Estimates, from a fitted model

Each compound, then its ML-estimated ΔH_f [eV atom⁻¹]
sodium lithium cobalt chloride (Na₃Li₂CoCl₇): -1.83
ZrZnAu₂ intermetallic: -0.56
KPb₄ intermetallic: -0.17
Ag8PtSe6: -0.17
calcium holmium oxide (CaHo₂O₄): -3.73
gallium bismuth fluoride (GaBiF₆): -2.64
MnCu₈Ge₃Te₁₀: -0.17
Re₆H₁₄S₉: -0.21
hafnium manganese copper oxide (Hf₃MnCu₄O₁₁): -2.38
TlI3: -0.34
Sr3B2As2O11: -2.67
hafnium trifluoride: -3.57
Ce₂OGd₃ (Immm): -1.09
GaH₁₂S₆Br₃: -0.40
Cl₂HgLi: -1.35
NaH₂O₃N: -0.90
beryllium arsenide (Ia3̄): -0.28
zirconium tetrabromide: -1.58
gadolinium fluoride (GdF): -2.88
IrIn (Pnma): -0.20
potassium phosphide (KP₃): -0.31
EuNi intermetallic: -0.21
Si₃Ir₅: -0.56
zinc oxide (Zn₂O₆): -0.66